Task: estimate the ML-r2SCAN result for Ni<sub>2</sub>P<sub>2</sub>O<sub>7</sub> (110) [C2/m] (from the bulk band edges).
Answer: electron affinity 3.79 eV